## Ca₃BrCl₅ [Cmmm, no. 65]
ML-r²SCAN+rVV10 results
conduction-band effective mass: 0.87 mₑ

## BiCrGeO₅ [C2/c, no. 15]
ML-r²SCAN+rVV10 results
conduction-band effective mass: 1.18 mₑ

## K₆BaCaO₅ [P4₂/mnm, no. 136]
ML-r²SCAN results
conduction-band effective mass: 0.51 mₑ

## Ti₅V(PO₄)₆ [P1, no. 1]
ML-r²SCAN+U results
conduction-band effective mass: 31 mₑ

## Tl₃Bi₃US₈ [R3̄m, no. 166]
ML-r²SCAN+rVV10 results
conduction-band effective mass: 0.39 mₑ

## Sr₆P₃N [R3̄c, no. 167]
ML-r²SCAN results
conduction-band effective mass: 0.245 mₑ

## CuGa₂O₃(OH) [P2₁/c, no. 14]
ML-r²SCAN results
conduction-band effective mass: 0.41 mₑ

## BeGaSiP₃ [P2₁, no. 4]
ML-r²SCAN+rVV10 results
conduction-band effective mass: 0.44 mₑ

## RbRuP₂O₇ [P2₁/c, no. 14]
ML-r²SCAN+U results
conduction-band effective mass: 12.1 mₑ

## LaHfSbO₅ [C2/m, no. 12]
ML-r²SCAN+rVV10 results
conduction-band effective mass: 0.81 mₑ

## RbK₂GaCl₆ [R3̄, no. 148]
ML-r²SCAN+rVV10 results
conduction-band effective mass: 0.83 mₑ

## ZnB₂O₄ [I4̄2d, no. 122]
ML-r²SCAN results
conduction-band effective mass: 0.53 mₑ